In place of calculations or measurements, all entries below give a machine-learned model's estimate of what the named method would yield. Some random noise has been added.

Turning to an interface between nickel germanide (MnP type) and germanium(111) containing vanadium at an interstitial site (remark: an idealized interface), the estimated r²SCAN interfacial segregation energy (energy at the preferred interface site, taking the semiconductor interior as zero) amounts to -2.23 eV.
What does estimated HSE06 give for the binding energy (isolated defects minus complex) for neutral pair from neutral constituents of a chlorine–chlorine defect pair (Cl<sub>i</sub>–Cl<sub>i</sub>) in diamond cubic elemental silicon? 0.1 eV.
Based on estimated HSE06, the complex binding energy for neutral pair from neutral constituents (energy cost of separating the pair) for the P_Al–Ag_i complex in aluminum nitride (AlN) is estimated at 0.9 eV.
Density functional theory with estimated HSE06 puts the trap binding energy (last interstitial only, all species neutral, positive if trapped) for the defect in diamond-cubic Ge (Fd-3m) made by adding the Co_i defect to the dopant-decorated vacancy In2V at about 1.8 eV.
The short answer is that the estimated HSE06 binding energy of the added interstitial for α-germanium containing Li at an interstitial site attached to a vacant site bordered by four Te in substitutional positions (remark: all defects neutral) is 0.7 eV.
The estimated r2SCAN+rVV10 relaxed interfacial work of separation for an overlayer of iron(110) on CuAl2-type dinickel boride (101) with 7.9e14 S atoms per square centimetre at the buried interface (remark: this method has passed no lab check, and failed one on pairs that react) is 1.8 J m⁻².
In this work, the interfacial work of separation for the interface between silver(001) and delafossite-type PtCoO₂(011̄2) containing Si at a dose of 9.3e14 cm^-2 (remark: not checked against measurements) at the estimated r²SCAN level is 1.64 J m⁻².
As for diamond-cubic Ge (Fd-3m) containing the Cu interstitial attached to the vacancy-dopant cluster Ga3V, the trap binding energy (last interstitial only, all species neutral, positive if trapped) with estimated HSE06 comes out at 3.03 eV.
